{"compound": "Sm2MgPtO6", "space_group": "P2_1/c", "method": "ML-r²SCAN", "optical permittivity ε_opt": 4.96}
{"compound": "GeNiTaO6", "space_group": "P4_2nm", "method": "ML-r²SCAN+U and HSE06", "optical permittivity ε_opt": 6.12}
{"compound": "Te4Se2S3F6", "space_group": "I-42d", "method": "ML-r²SCAN", "r2SCAN electronic dielectric constant": 6.13}
{"compound": "Ca4MnTe4Se", "space_group": "I-4", "method": "ML-r²SCAN+rVV10 and PBEsol+U", "optical permittivity ε_opt": 5.05}
{"compound": "LiCdFeS3", "space_group": "Cm", "method": "ML-HSE06", "optical permittivity ε_opt": 5.29}
{"compound": "BaSnS3", "space_group": "Pnma", "method": "ML-HSE06", "optical permittivity ε_opt": 6.46}
{"compound": "FrK4H5", "space_group": "C2/m", "method": "ML-HSE06", "optical permittivity ε_opt": 2.65}
{"compound": "Zn2SnO2S2", "space_group": "C2/c", "method": "ML-r²SCAN", "optical permittivity ε_opt": 5.48}
{"compound": "Lu5Te3Br3O12", "space_group": "I2_12_12_1", "method": "ML-HSE06", "optical permittivity ε_opt": 3.87}
{"compound": "Ni3Ge2Mo4O14", "space_group": "P2_1", "method": "ML-r²SCAN+U and HSE06", "optical permittivity ε_opt": 5.47}
{"compound": "SnOS", "space_group": "P4/nmm", "method": "ML-HSE06", "optical permittivity ε_opt": 6.02}
{"compound": "K4Ta3Nb3Zn5O22", "space_group": "P2_1", "method": "ML-HSE06", "optical permittivity ε_opt": 3.79}
{"compound": "CsHoO2", "space_group": "P63/mmc", "method": "ML-HSE06, on the structure from r²SCAN+U", "optical permittivity ε_opt": 3.68}
{"compound": "TiP2S6", "space_group": "Fdd2", "method": "ML-HSE06", "optical permittivity ε_opt": 5.15}
{"compound": "Ba5P3H", "space_group": "P6_3/mcm", "method": "ML-r²SCAN", "optical permittivity ε_opt": 8.2}
{"compound": "BaZn3(CO3)4", "space_group": "R32", "method": "ML-r²SCAN", "optical permittivity ε_opt": 3.05}